## glassy hafnium aluminum silicon titanium oxide (Hf0.65Al0.15Si0.12Ti0.08O1.925)
ML-r²SCAN+rVV10 results
remark: a learned potential made the glass
elastic modulus: 136 GPa

## glassy barium magnesium phosphorus oxide (Ba0.46Mg0.42P0.12O1.18)
ML-r²SCAN+rVV10 results
remark: a learned potential made the glass
elastic modulus: 57 GPa

## glassy B-Ti-C (36 at.% Ti and 10 at.% C, balance B, 2.279 g/cm3)
ML-r²SCAN+rVV10 results
remark: a learned potential made the glass
elastic modulus: 280 GPa

## amorphous Co70Fe21Zr9
ML-r2SCAN meta-GGA results
remark: a learned potential made the glass; the modulus is about 15% above a fully relaxed glass's
elastic modulus: 149 GPa

## glassy (Ti0.65Si0.35)O2
ML-r²SCAN+rVV10 results
remark: a learned potential made the glass
elastic modulus: 86 GPa

## glassy N-Ti-Ta (32 at.% Ti and 29 at.% Ta, balance N, 1.795 g/cm3)
ML-r²SCAN+rVV10 results
remark: a learned potential made the glass
elastic modulus: 180 GPa

## glassy SiC0.075 (2.444 g/cm3)
ML-r²SCAN+rVV10 results
remark: a learned potential made the glass
elastic modulus: 128 GPa

## glassy Sb-Ge-S (7 at.% Ge and 6 at.% S, balance Sb)
ML-r²SCAN+rVV10 results
remark: a learned potential made the glass
elastic modulus: 31.6 GPa

## glassy Mo-Ta-N (6 at.% Ta and 4 at.% N, balance Mo, 3.321 g/cm3)
ML-r²SCAN+rVV10 results
remark: a learned potential made the glass
elastic modulus: 355 GPa

## amorphous Ti57Bi43 oxide
ML-r²SCAN+rVV10 results
remark: a learned potential made the glass
elastic modulus: 82 GPa

## glassy B0.31N0.69:H (29 at.% H, 2.087 g/cm3)
ML-r²SCAN+rVV10 results
remark: a learned potential made the glass
elastic modulus: 134 GPa

## a-Ni-Zr (48 at.% Zr, balance Ni)
ML-r2SCAN meta-GGA results
remark: a learned potential made the glass; the modulus is about 15% above a fully relaxed glass's
elastic modulus: 88 GPa

## glassy C-H-Al (36 at.% H and 22 at.% Al, balance C, 2.264 g/cm3)
ML-r²SCAN+rVV10 results
remark: a learned potential made the glass
elastic modulus: 175 GPa

## glassy Te-Se-As (18 at.% Se and 11 at.% As, balance Te)
ML-r²SCAN+rVV10 results
remark: a learned potential made the glass
elastic modulus: 18.1 GPa

## glassy Te-Ge-Sb (45 at.% Ge and 6 at.% Sb, balance Te)
ML-r²SCAN+rVV10 results
remark: a learned potential made the glass
elastic modulus: 29.3 GPa

## amorphous Ge73Bi19Al8 oxide
ML-r²SCAN+rVV10 results
remark: a learned potential made the glass
elastic modulus: 48.8 GPa